# ML estimates

compound	symmetry	method	result
rhombohedral Sr-Zr-Al-Pd compound Sr$_{3}$ZrAlPd$_{4}$	R3m, no. 160	ML-r2SCAN	plasma energy 3.0 eV
orthorhombic Co-Ir compound Co$_{5}$Ir$_{3}$	Cmmm, no. 65	ML-r2SCAN	plasma energy 5.3 eV
monoclinic Sc$_{6}$CAs$_{2}$	P2$_{1}$/c, no. 14	ML-r2SCAN	plasma energy 1.4 eV
V3W4Cr	P4/mmm	ML-r²SCAN, from the Fermi surface	⟨ħω_p⟩ 6.6 eV
tetragonal Pt$_{6}$SnTe$_{2}$ (platinum tin telluride)	I4mm, no. 107	ML-r2SCAN	plasma energy 3.1 eV
orthorhombic In$_{2}$B (indium boride)	Immm, no. 71	ML-r²SCAN+rVV10	plasma energy 7.9 eV
trigonal Zr-Ti-Tl-In compound Zr$_{4}$Ti$_{8}$Tl$_{6}$In$_{57}$	P-31m, no. 162	ML-r2SCAN	plasma energy 2.8 eV
Zr5TaZn4	P4/mmm	ML-r²SCAN, from the Fermi surface	⟨ħω_p⟩ 3.0 eV
orthorhombic La-In-Pd compound LaInPd	Immm, no. 71	ML-r2SCAN	plasma energy 3.3 eV
trigonal Mn-Ag-Zn-Ga compound MnAg$_{2}$ZnGa	P3m1, no. 156	ML-r2SCAN	plasma energy 5.6 eV
orthorhombic Nb$_{2}$RuB$_{3}$ (niobium ruthenium boride)	Fmmm, no. 69	ML-r2SCAN	plasma energy 3.8 eV
monoclinic YGe$_{2}$As$_{2}$PdPt$_{4}$Au	C2/m, no. 12	ML-r2SCAN	plasma energy 3.7 eV
hexagonal Sc-Pt-In compound ScPtIn$_{5}$	P6/mmm, no. 191	ML-r2SCAN	plasma energy 4.8 eV
tetragonal Cr$_{15}$CuGe$_{4}$ (chromium copper germanide)	P4/mmm, no. 123	ML-r2SCAN	plasma energy 2.3 eV
orthorhombic Ca-Mg-Rh compound Ca$_{3}$MgRh$_{3}$	Cmcm, no. 63	ML-r2SCAN	plasma energy 3.1 eV
Ba4CaCu	C2/c	ML-r2SCAN	plasma energy 1.5 eV